Estimates, from a fitted model

# ML-estimated thermal conductivity k [W/(m K)]; ML-estimated Debye temperature θ_D [kelvin]; ML-estimated formation energy [eV atom⁻¹]; ML-estimated volume per atom [Å³]; ML-estimated polycrystalline shear modulus [GPa]
Gd3Sc2Fe3O12 (gadolinium scandium iron oxide) | 4.12 486 -3.1 12.20 74
SeS2 | 2.19 164 0.00 25.9 7.3
LuO4Sb (Cmmm) | 12.2 435 -2.7 12.32 82
LiY0.97Er0.03F4 (lithium yttrium erbium fluoride) | 5.3 426 -4.1 11.95 35.4
YbCuSb0.97P0.03 | 2.31 236 -0.71 21.9 35.5
InCuIr2 intermetallic | 57 263 -0.09 14.78 75
B6Rh21Sb2 | 10.7 320 -0.28 12.68 80
Sr9Zn6Ga2Sb12 | 0.98 227 -0.77 29.7 23.5
Ag3Se4V | 0.75 148 -0.34 26.4 9.2
B3Ca4GdSe10 | 1.00 226 -1.3 24.5 17.8
As4Au3Sb | 1.16 191 -0.03 21.5 26.4
H3NaS2 | 2.37 257 -0.51 16.74 6.4
AgBiCl12Cs2Yb2 | 0.58 146 -2.0 29.7 8.8
B3O10TbZn4 | 3.03 454 -2.5 11.05 47.3
Na0.2K0.8BiTe2 | 0.56 160 -0.58 35.5 15.1
LaOP | 2.98 342 -2.6 19.19 43.7
Zn0.75Mg0.25Se | 5.0 268 -1.0 23.5 24.5
Pr0.2Nd0.8Tl2ClO4 | 1.55 245 -1.8 16.68 30.7
O8RbW2Y | 2.81 315 -2.7 13.50 38.6
LuO8RbW2 | 2.71 292 -2.7 13.30 38.3
Cr0.81V0.19N0.83O0.15 (Fm-3m) | 8.6 681 -0.9 9.23 142
Sr3In2As4 (strontium indium arsenide) | 1.50 237 -0.9 28.3 26.7
Ca2.88Fe0.09Sr0.03Al2Ge1.5Si1.5O12 | 4.76 713 -3.1 10.74 95
Y0.9Ho0.1B5.9 (yttrium holmium boride) | 39.5 680 -0.45 9.85 80